# Values estimated by a neural network for possibly hypothetical materials

When triclinic C24H27N3O8SZn [P1, triclinic] is calculated with ML-r2SCAN, the electron effective mass m* is 9.3 m_e.
When Rb4SrHg9Cl24 [I4/mmm] is calculated with ML-r²SCAN+rVV10, the electron effective mass m* is 0.47 m_e.
When trigonal Hf3SnS8 [P-3m1, trigonal] is calculated with ML-r²SCAN+rVV10, the electron effective mass m* is 0.49 m_e.
When Cs3W2O7Cl [P63/mmc] is calculated with ML-r2SCAN, the electron effective mass m* is 5.1 m_e.
When monoclinic HfTaMnNbO8 [C2/c, monoclinic] is calculated with ML-r²SCAN+U, the electron effective mass m* is 3.4 m_e.
We ran ML-r2SCAN on triclinic Sr4HfN4 [P-1, triclinic] and found that its electron effective mass m* is 0.40 m_e.
When triclinic LiGa(PO4)(OH) [P-1, triclinic] is calculated with ML-r²SCAN+U, the electron effective mass m* is 0.48 m_e.
When orthorhombic CaRb2CoF6 [Pmmn, orthorhombic] is calculated with ML-r²SCAN+U, the electron effective mass m* is 40 m_e.
We ran ML-r²SCAN+U on Cs2MnW3O12 [R-3m] and found that its electron effective mass m* is 1.14 m_e.
When tetragonal Ca4Hf3TiO12 [I4mm, tetragonal] is calculated with ML-r²SCAN+rVV10, the electron effective mass m* is 2.9 m_e.
We ran ML-r²SCAN+U on tetragonal Sr3P2WO11 [I4_1md, tetragonal] and found that its electron effective mass m* is 5.3 m_e.
When Ca3Fe6WO15 [Pm] is calculated with ML-r²SCAN+U, the electron effective mass m* is 3.6 m_e.
When trigonal CsHgCl3 [P3_2, trigonal] is calculated with ML-r²SCAN+rVV10, the electron effective mass m* is 0.40 m_e.
We ran ML-r2SCAN on orthorhombic Cu2MgSnSe4 (copper magnesium tin selenide) [Pmn2_1, orthorhombic] and found that its electron effective mass m* is 0.102 m_e.
We ran ML-r²SCAN+U+rVV10 on Cs2VIBr5 [P-1] and found that its electron effective mass m* is 2.64 m_e.
When trigonal CsRbHgF6 [P3m1, trigonal] is calculated with ML-r2SCAN, the electron effective mass m* is 13.9 m_e.